Surrogate-model predictions

Within ML-predicted HSE06, As on Ga's site next to C on N's site in wurtzite GaN in P63mc is found to have a complex binding energy (As_Ga[0] + C_N[-] ⇌ (As_Ga–C_N)[-], > 0 is attractive) of 0.7 eV.
Mg on Hf's site next to interstitial Fe in HfO2 in Pca21 was studied in ML-estimated HSE06 (remark: shallow levels aren't counted), where its (+/2+) thermodynamic transition level above the valence band edge equals 1.3 eV.
C on Si's site next to W on C's site in 3C-SiC in F-43m was studied in ML-HSE06 (remark: shallow levels aren't counted), where its (+/2+) thermodynamic transition level above the valence band edge equals 1.23 eV.
Pd diffusing interstitially in monoclinic ZrO2 in P21/c, #14 (4+ charge state) was studied in ML-estimated r2SCAN, where its migration barrier equals 3.33 eV.
Within ML-predicted HSE06, As on B's site next to interstitial Na in cubic BAs in F-43m is found to have a complex binding energy (neutral defects, > 0 is attractive) of 0.49 eV.
Within ML-predicted HSE06, an As–Be defect pair (As_N–Be_Al) in wurtzite AlN (remark: shallow levels aren't counted) is found to have a (0/+) thermodynamic transition level above the valence band edge of 1.56 eV.
Within ML-estimated HSE06, diffusion of O-site F via O vacancies in α-quartz SiO2 in P3221, #154 (3+ charge state) is found to have a migration barrier of 3.27 eV.
Within ML-HSE06, a C–C defect pair (C_La–C_O) in A-La2O3 is found to have a complex binding energy (C_La[+] + C_O[0] ⇌ (C_La–C_O)[+], > 0 is attractive) of 3 eV.
P migration by the vacancy mechanism in Al2O3 in C2/m (θ-phase, on O's site, paired with a vacancy of O, charge 0) was studied in surrogate HSE06, where its migration barrier equals 3.54 eV.
Pd diffusing interstitially in β-Ga2O3 in C2/m, #12 (1+ charge state) was studied in ML-predicted r2SCAN, where its migration barrier equals 0.24 eV.
A N–Ta defect pair (N_O–Ta_Zn) in wurtzite ZnO in P63mc, #186 was studied in ML-estimated HSE06, where its complex binding energy (neutral defects, > 0 is attractive) equals 2.43 eV.
An Ag–Y defect pair (Ag_Zr–Y_Hf) in monoclinic Hf1 O4 Zr1 in Pc, #7 (ordered alloy structure) was studied in estimated HSE06, where its complex binding energy (Ag_Zr[0] + Y_Hf[0] ⇌ (Ag_Zr–Y_Hf)[0], > 0 is attractive) equals 0.82 eV.
A Ca–Sn defect pair (Ca_Ge–Sn_Ge) in α-quartz GeO2 in P3121, #152 was studied in surrogate HSE06, where its complex binding energy (Fermi level at the host's own trapped hole's level, > 0 is attractive) equals 0.42 eV.
Within ML-estimated HSE06, H on Si's site next to interstitial H in diamond cubic Si in Fd-3m is found to have a complex binding energy (H_Si[-] + H_i[-] ⇌ (H_Si–H_i)[2-], > 0 is attractive) of 1.21 eV.
Bi on C's site next to interstitial H in C in Fd-3m was studied in surrogate HSE06 (remark: shallow levels aren't counted), where its (-/0) thermodynamic transition level above the valence band edge equals 5.01 eV.
A P–Y defect pair (P_F–Y_Ca) in cubic Ca1 F2 in Fm-3m, #225 was studied in ML-estimated HSE06 (remark: shallow levels aren't counted), where its (0/+) thermodynamic transition level above the valence band edge equals 4.39 eV.
Within surrogate HSE06, an Al–Te defect pair (Al_Ti–Te_O) in anatase (TiO2) is found to have a complex binding energy (Al_Ti[-] + Te_O[8+] ⇌ (Al_Ti–Te_O)[7+], > 0 is attractive) of 1.72 eV.
F on O's site next to Nb on Si's site in Si2N2O in Cmc21 was studied in ML-HSE06, where its complex binding energy (F_O[+] + Nb_Si[0] ⇌ (F_O–Nb_Si)[+], > 0 is attractive) equals 0.73 eV.
A Lu–Co defect pair (Lu_In–Co_i) in c-In2O3 was studied in ML-estimated HSE06 (remark: shallow levels aren't counted), where its (2+/3+) thermodynamic transition level above the valence band edge equals 0.72 eV.
An Al–Sc defect pair (Al_Y–Sc_Y) in C-type Y2O3 was studied in estimated HSE06, where its complex binding energy (Al_Y[-] + Sc_Y[-] ⇌ (Al_Y–Sc_Y)[2-], > 0 is attractive) equals 0.14 eV.
Within ML-HSE06, a Re–vacancy defect pair (Re_Al–v_La) in rhombohedral perovskite LaAlO3 is found to have a complex binding energy (Re_Al[2+] + v_La[3-] ⇌ (Re_Al–v_La)[-], > 0 is attractive) of 1.26 eV.